Estimates from a network trained on simulations for known or invented materials (not simulated directly):

When amorphous SiO2/HfO2 with an oxide layer of 75% Ce and 25% Zr is calculated with ML-DFT (r2SCAN) (remark: a learned potential made the glass; this method failed a lab check; the HfO2 is largely crystalline), the gate threshold voltage shift is -0.44 V.
When non-crystalline Si-Sr-Hf-O-N (cation ratio Si:Sr:Hf = 53:40:7, N/(N+O) = 0.5) is calculated with ML-r2SCAN+rVV10 (remark: a learned potential made the glass), the formation energy is -2.2 eV per atom.
When β′-TaRu(110) grown on cubic BaSnO3(100) is calculated with ML-r2SCAN+rVV10 (remark: this method failed a lab check), the ideal work of separation is 3.4 J m-2.
When a (100) slab of Mn4Hf3TiO12 (space group Pm) is calculated with ML-DFT (r2SCAN), the surface energy per unit area is 1.2 J m-2.
When the Ca–S antisite pair in SrCaTeS (space group Im-3m) (charge: 0) is calculated with ML-r2SCAN+rVV10, the swap energy ΔE_swap for two nearby atoms is 7.9 eV.
When MoSb on amorphous Al2O3 is calculated with ML-DFT (r2SCAN) (remark: a learned potential made the glass), the unrelaxed work of separation is 0.3 J m-2.
When Zn in Pd at 550 K is calculated with ML-DFT (r2SCAN), the free energy of grain boundary segregation is -0.1 eV.
When a (102) slab of CaAu3Bi2 (space group Pmmn) is calculated with an ML model of the study of adsorption in HSE06 (starting from r2SCAN's structures), the hybrid-DFT (HSE06) adsorption energy for *H is 0.0 eV.
We ran ML-DFT (r2SCAN) on a Mo3Ge/Si(111) Schottky junction, with Pt segregated at the interface and found that its interfacial energy is 0.4 J m-2.
We ran ML-HSE06 + SOC on Al0.9375Ga0.0625As0.1875Sb0.8125/AlAs0.625Sb0.375 on InP0.9375Sb0.0625(001) (remark: this method failed a lab check) and found that its ΔE_c (AlAs0.625Sb0.375 relative to Al0.9375Ga0.0625As0.1875Sb0.8125) is -0.2 eV.
We ran ML-r2SCAN+rVV10 on NaRb2LiBr4 (space group Cmcm) and found that its hole effective mass m_h* is 4 mₑ.
We ran ML-DFT (r2SCAN) on LuHf2Rh4Ni (space group R-3m) and found that its estimated electronic band gap is 0.0 eV.
When BaNb on amorphous Al2O3 is calculated with ML-DFT (r2SCAN) (remark: a learned potential made the glass; this method failed a lab check), the Φ_m,eff is 3.2 eV.
We ran ML-hybrid DFT (HSE06) on Ba(BH4)2 (space group Fddd) and found that its electronic contribution to the dielectric constant is 2.6.
When a-Ni–Zr–Si (74 at.% Ni, 22 at.% Zr and 4 at.% Si) is calculated with ML-DFT (r2SCAN) (remark: a learned potential made the glass), the formation energy is -0.3 eV per atom.
When non-crystalline As–S (17 at.% As and 83 at.% S) is calculated with an ML model of a learned potential, the ρ is 2.4 g/cm³.